ML estimates for possibly hypothetical materials (not simulated directly).

InGaSb (12.5% In)/AlAsSb (31.25% Sb) heterojunction, pseudomorphic on InAs0.75P0.25(110) | ML-HSE06 + SOC (remark: this method failed a lab check) | CBM of the second layer relative to the first layer 0.10 eV
amorphous gallium-germanium-tellurium (5 at.% Ga, 9 at.% Ge and 86 at.% Te) | ML-hybrid DFT (HSE06) (remark: a learned potential made the glass) | predicted band gap (tail states excluded) 1.20 eV
Nd3Dy4Cr3Se15 in #15, migration of the Se vacancy, ion charge: 1, path: the easiest | ML-HSE06 on a learned potential's paths | E_m 1.07 eV
Ru in the Ti matrix (T = 650 K) | ML-DFT (r2SCAN) | grain boundary segregation free energy -0.54 eV
Ti2AlC contact to 3C-SiC (110) | ML-DFT (r2SCAN) | interface energy 0.49 J/m²
LuPt5Al in P4/mmm, (001) surface | ML-DFT (r2SCAN) | surface energy per unit area 1.87 J/m²
CrMoN2 in #164 | ML-DFT (r2SCAN) | compression modulus 294 GPa
BeAl2Sn2N4 in #4 | ML-r2SCAN+rVV10 | heat of formation -0.87 eV per atom
SrAl5 in P6/mmm, (30-31) surface | ML-DFT-PBEsol | surface energy per unit area 0.95 J/m²
YNbO4 in #8 | ML-DFT (r2SCAN) | compression modulus 150 GPa
Sr13Al2 in #2 | ML-DFT (r2SCAN) | compression modulus 13.6 GPa
amorphous tin-antimony-tellurium (44 at.% Sn, 27 at.% Sb and 29 at.% Te) | ML-r2SCAN+rVV10 (remark: a learned potential made the glass) | elastic modulus (E) 32.0 GPa